1. Cu(111) on Li2SiO3(100) (lithium metasilicate structure): ML-r2SCAN+rVV10 with HSE06 band edges n-type SBH 3.61 eV
2. C8H14NiO12 in P-1: ML-r2SCAN+U+rVV10 formation enthalpy -0.86 eV/atom
3. monoclinic Te2O5(100)/monoclinic V2O5(001) interface: ML-r2SCAN+rVV10 with HSE06 band edges valence band step from V2O5 to Te2O5 0.31 eV
4. WFeGa2 in I4/mmm, (100) surface: ML-r2SCAN+rVV10 surface energy 1.80 J/m^2
5. InAgSe2 in I-42d, T/K = 300: ML-r²SCAN κ_lat without phonon-isotope scattering 0.75 W/m-K
6. InNi6As in P4/mmm, neutral V_In, In-rich conditions: ML-r²SCAN ΔE_f 2.23 eV
7. hcp Lu(10-10) grown on cubic In2O3(110): ML-r2SCAN+rVV10 (remark: this method failed a lab check) W_sep 4.92 J/m^2
8. KNdS2 in I41/amd, at 300 K: ML-r²SCAN κ_lat without phonon-isotope scattering 4.0 W/m-K
9. TiZr2C3(010) surface in Immm: ML-r²SCAN work function φ 4.18 eV
10. 4H-SiC covered by a-BScO3: ML-r2SCAN with hybrid band edges (remark: a learned potential made the glass; this method failed a lab check) conduction band offset (BScO3 relative to 4H-SiC) 1.57 eV
11. Ba0.5Ca0.5TiO3/SrTiO3 on KTaO3(001): an ML model of a dielectric-dependent hybrid + spin-orbit coupling (remark: this method failed a lab check) conduction band step from Ba0.5Ca0.5TiO3 to SrTiO3 0.12 eV
12. La3Te4 in I4/mmm: ML-r2SCAN, quasi-harmonic to first order r²SCAN orientation-averaged coefficient of linear thermal expansion at 300 K 10.3 ×10⁻⁶ K⁻¹